Rough figures, taken from calculations and perturbed at random

wurtzite gallium nitride, pair made of a substitutional In impurity at the Ga site and interstitial N by approximate HSE06 => binding energy of the complex (In<sub>Ga</sub><sup>×</sup> + N<sub>i</sub><sup>•</sup> -> (In<sub>Ga</sub>-N<sub>i</sub>)<sup>•</sup>, energy cost of separating the pair) -0.29 eV
monoclinic hafnium oxide, pair made of a substitutional C impurity at the O site and a substitutional Ta impurity at the Hf site by approximate HSE06 => binding energy of the complex (C<sub>O</sub><sup>•••</sup> + Ta<sub>Hf</sub><sup>•</sup> -> (C<sub>O</sub>-Ta<sub>Hf</sub>)<sup>••••</sup>, energy cost of separating the pair) -0.73 eV
4H-silicon carbide, pair made of a substitutional N impurity at the C site and a substitutional S impurity at the C site by approximate HSE06 => (3+/2+) triple donor level above the valence band 1.92 eV
corundum alumina in R-3c, rhombohedral, Sn diffusing interstitially, charge state +4 by approximate r2SCAN (remark: 1 of the search's elastic bands or relaxations gave no result, which could hide a lower path; In r2SCAN a form with the displaced host atom further from the guest, or the host further rearranged, lies up to 0.4 eV below the lowest compact form) => energy barrier for three-dimensional migration 3.57 eV
2H-molybdenum disulfide, pair made of a substitutional Nb impurity at the Mo site and a Mo vacancy by approximate HSE06 => binding energy of the complex (Nb<sub>Mo</sub>′ + V<sub>Mo</sub><sup>×</sup> + h⁺ -> (Nb<sub>Mo</sub>-V<sub>Mo</sub>)<sup>×</sup>, energy cost of separating the pair) -0.31 eV
beta-gallium oxide, pair made of a substitutional C impurity at the O site and a substitutional Si impurity at the Ga site by approximate HSE06 => binding energy of the complex (C<sub>O</sub><sup>×</sup> + Si<sub>Ga</sub><sup>•</sup> -> (C<sub>O</sub>-Si<sub>Ga</sub>)<sup>•</sup>, energy cost of separating the pair) 0.46 eV
ordered ferroelectric Hf<sub>0.5</sub>Zr<sub>0.5</sub>O<sub>2</sub> in Pc, monoclinic, Pd diffusing interstitially, charge state +2 by approximate r2SCAN => migration barrier along [1 0 0] 1.25 eV
wurtzite aluminum nitride in P6<sub>3</sub>mc, hexagonal, pair made of a substitutional Hf impurity at the Al site and an Al vacancy by approximate HSE06 (remark: v_Al can rearrange into a lower defect) => binding energy of the complex (Hf<sub>Al</sub><sup>•</sup> + V<sub>Al</sub>′′ -> (Hf<sub>Al</sub>-V<sub>Al</sub>)′, energy cost of separating the pair) 1.7 eV
cubic yttrium oxide in Ia-3, cubic, substitutional Ca impurity at the Y site by approximate HSE06 => (0/−) acceptor level above the valence band 0.9 eV
beta-silicon nitride, pair made of a substitutional C impurity at the N site and a Si antisite on the N site by approximate HSE06 (remark: the host may rearrange around C_N–Si_N(+4); C_N–Si_N(+4) may not be converged) => binding energy of the complex (C<sub>N</sub><sup>•</sup> + Si<sub>N</sub><sup>••</sup> + h⁺ -> (C<sub>N</sub>-Si<sub>N</sub>)<sup>••••</sup>, energy cost of separating the pair) 1.01 eV
diamond cubic silicon, pair made of interstitial C and interstitial N by approximate HSE06 => (0/−) acceptor level above the valence band 0.56 eV
monoclinic ZrO2 in P21/c, La on Zr's site next to interstitial H by approximate HSE06 => binding energy of the complex (La<sub>Zr</sub>′ + H<sub>i</sub><sup>•</sup> -> (La<sub>Zr</sub>-H<sub>i</sub>)<sup>×</sup>, energy cost of separating the pair) -0.06 eV
hexagonal boron nitride, pair made of a substitutional Mg impurity at the B site and a substitutional Mg impurity at the B site by approximate HSE06 (remark: Mg_B–Mg_B(+2) can rearrange into a lower defect; the host may rearrange around Mg_B–Mg_B(+2); the host may rearrange around Mg_B–Mg_B(+1); Mg_B–Mg_B can rearrange into a lower defect) => (2+/+) double donor level above the valence band 0.28 eV
zircon-type hafnium silicate, pair made of a Si antisite on the Hf site and a substitutional Ti impurity at the Hf site by approximate HSE06 => binding energy of the complex (Si<sub>Hf</sub><sup>×</sup> + Ti<sub>Hf</sub>′ -> (Si<sub>Hf</sub>-Ti<sub>Hf</sub>)′, energy cost of separating the pair) 0.67 eV
diamond-cubic germanium in Fd-3m, cubic, N diffusing interstitially, charge state -1 by approximate r2SCAN (remark: At the lowest form or the saddle a carrier is only weakly bound, and spreads over much of the supercell) => energy barrier for three-dimensional migration 0.44 eV